A fitted model's guesses for real and hypothetical materials (not simulated directly)

Calculations on AgCu5Pt4 [Pmmm, no. 47] with ML-r²SCAN yield a mean imaginary dielectric constant ε₂ due to interband transitions at wavelengths of 800 to 2500 nm of 33.4.
Calculations on AgIr2Y5 [I4/mcm, no. 140] with ML-r²SCAN yield a mean imaginary dielectric constant ε₂ due to interband transitions at wavelengths of 800 to 2500 nm of 42.2.
Calculations on Ta4TiB6 [Cmmm] with ML-r²SCAN yield a mean imaginary dielectric constant ε₂ due to interband transitions at wavelengths of 800 to 2500 nm of 38.5.
With ML-r²SCAN, we obtain for AlCo3Sc4 [R-3m, no. 166] a mean imaginary dielectric constant ε₂ due to interband transitions at wavelengths of 800 to 2500 nm of 24.0.
Calculations on Ag5Sb5AuSeO18 [P3m1, no. 156] with ML-r²SCAN yield a mean imaginary dielectric constant ε₂ due to interband transitions at wavelengths of 800 to 2500 nm of 2.1.
Calculations on AlZrSi [Cmcm, no. 63] with ML-r²SCAN yield a mean imaginary dielectric constant ε₂ due to interband transitions at wavelengths of 800 to 2500 nm of 23.1.
With ML-r²SCAN, we obtain for Ru2Lu3Ge3 [Cmcm, no. 63] a mean imaginary dielectric constant ε₂ due to interband transitions at wavelengths of 800 to 2500 nm of 26.8.
With ML-r²SCAN, we obtain for Cr3Ag3Sr [P-6m2, no. 187] a mean imaginary dielectric constant ε₂ due to interband transitions at wavelengths of 800 to 2500 nm of 32.8.
Calculations on Y6AsP2S3 [C2/m] with ML-r²SCAN yield a mean imaginary dielectric constant ε₂ due to interband transitions at wavelengths of 800 to 2500 nm of 3.3.
With ML-r²SCAN+rVV10, we obtain for Ru3Ti3AsP2 [P3, no. 143] a mean imaginary dielectric constant ε₂ due to interband transitions at wavelengths of 800 to 2500 nm of 33.7.
With ML-r²SCAN, we obtain for AlZn2B2Rh [Pm] a mean imaginary dielectric constant ε₂ due to interband transitions at wavelengths of 800 to 2500 nm of 19.4.
Calculations on Sn2Pd2SrY [P4mm, no. 99] with ML-r²SCAN+rVV10 yield a mean imaginary dielectric constant ε₂ due to interband transitions at wavelengths of 800 to 2500 nm of 24.3.
Calculations on Al4Pd3IrLa2 [P-4m2, no. 115] with ML-r²SCAN yield a mean imaginary dielectric constant ε₂ due to interband transitions at wavelengths of 800 to 2500 nm of 38.9.
Calculations on YRe3Si2 [I4/mmm] with ML-r²SCAN yield a mean imaginary dielectric constant ε₂ due to interband transitions at wavelengths of 800 to 2500 nm of 29.9.
With ML-r²SCAN, we obtain for PtAuSi [P2/m, no. 10] a mean imaginary dielectric constant ε₂ due to interband transitions at wavelengths of 800 to 2500 nm of 22.5.
With ML-r²SCAN, we obtain for CuIrMg2 [Fm-3m, no. 225] a mean imaginary dielectric constant ε₂ due to interband transitions at wavelengths of 800 to 2500 nm of 39.9.
Calculations on TiIr4Si2Ag [P4/mmm, no. 123] with ML-r²SCAN yield a mean imaginary dielectric constant ε₂ due to interband transitions at wavelengths of 800 to 2500 nm of 23.0.
With ML-r²SCAN, we obtain for Pd6SiGe2 [P-62m] a mean imaginary dielectric constant ε₂ due to interband transitions at wavelengths of 800 to 2500 nm of 20.0.
With ML-r²SCAN+rVV10, we obtain for ScPd3Se4 [P-3m1, no. 164] a mean imaginary dielectric constant ε₂ due to interband transitions at wavelengths of 800 to 2500 nm of 22.9.
Calculations on Pt2Pd3Mn [Cmmm, no. 65] with ML-r²SCAN yield a mean imaginary dielectric constant ε₂ due to interband transitions at wavelengths of 800 to 2500 nm of 55.5.
Calculations on In4CuPt4 [P-3, no. 147] with ML-r²SCAN yield a mean imaginary dielectric constant ε₂ due to interband transitions at wavelengths of 800 to 2500 nm of 31.3.
Calculations on LiRhCa4 [C2/c, no. 15] with ML-r²SCAN yield a mean imaginary dielectric constant ε₂ due to interband transitions at wavelengths of 800 to 2500 nm of 32.1.
Calculations on GaIn2Hf3 [P-1, no. 2] with ML-r²SCAN yield a mean imaginary dielectric constant ε₂ due to interband transitions at wavelengths of 800 to 2500 nm of 30.0.
Calculations on Si3Pt2In4 [C2/m, no. 12] with ML-r²SCAN yield a mean imaginary dielectric constant ε₂ due to interband transitions at wavelengths of 800 to 2500 nm of 41.8.
With ML-r²SCAN+rVV10, we obtain for PtMg2Te6 [C2/m, no. 12] a mean imaginary dielectric constant ε₂ due to interband transitions at wavelengths of 800 to 2500 nm of 19.3.
With ML-r²SCAN, we obtain for CoTiSb2 [Fm-3m, no. 225] a mean imaginary dielectric constant ε₂ due to interband transitions at wavelengths of 800 to 2500 nm of 31.4.
With ML-r²SCAN, we obtain for In3Si2As2Pd7 [P3m1, no. 156] a mean imaginary dielectric constant ε₂ due to interband transitions at wavelengths of 800 to 2500 nm of 36.0.
Calculations on Ho5Si2Sb5Pd3 [I4/mmm, no. 139] with ML-r²SCAN+rVV10 yield a mean imaginary dielectric constant ε₂ due to interband transitions at wavelengths of 800 to 2500 nm of 25.1.
Calculations on Rh20Pt3Ni3Cu4Fe3Y6 [P21/m, no. 11] with ML-r²SCAN yield a mean imaginary dielectric constant ε₂ due to interband transitions at wavelengths of 800 to 2500 nm of 57.6.
Calculations on Pd4Os4Al13O23 [C2/m, no. 12] with ML-r²SCAN yield a mean imaginary dielectric constant ε₂ due to interband transitions at wavelengths of 800 to 2500 nm of 3.5.
Calculations on Pd2ScMgB [P4/mmm, no. 123] with ML-r²SCAN yield a mean imaginary dielectric constant ε₂ due to interband transitions at wavelengths of 800 to 2500 nm of 26.2.
Calculations on TaGeAs [P4/nmm, no. 129] with ML-r²SCAN yield a mean imaginary dielectric constant ε₂ due to interband transitions at wavelengths of 800 to 2500 nm of 16.4.